Formula, Symmetry, System, Method, Remark, Result
CoAl(AsO4)2, "P21/m, No. 11", -, ML-r2SCAN+U, -, effective mass of holes 5 m_0
Hf3Mg6Sn24Ir3Rh, I4/mmm, -, ML-r²SCAN, -, bulk modulus B 75 GPa
Ba7Ge(ScO3)6, "P-4m2, No. 115", -, ML-HSE06, -, predicted bandgap 4.4 eV
amorphous Al80Hf16Si4 oxynitride with 34% N, -, -, ML-r2SCAN with HSE06's shift, a learned potential made the glass; this method failed a lab check, predicted optical band gap (Tauc) 4.4 eV
interface of KTaO3 with LaScO3 (substrate: SrTi0.5Ge0.5O3(001)), -, -, an ML model of a dielectric-dependent hybrid + spin-orbit coupling, this method failed a lab check, conduction band discontinuity ΔEc (positive if higher in LaScO3) 2.7 eV
Ti2SnO6, "P-31m, No. 162", substitutional Fe on the Ti site (Fe_Ti), "an ML model of the study of a defect (r2SCAN, against HSE06's band edges)", further charges may be stable, E_f(defect) at EF = (EV + EC)/2 for the most favorable chemical potentials 0.7 eV
SrLu2S4, "Pnma, No. 62", -, ML-r2SCAN+rVV10, -, predicted bandgap 2.1 eV
Sr24Si7O36(SeO4), P2, (001) surface, ML-r²SCAN, -, surface formation energy 0.9 J m⁻²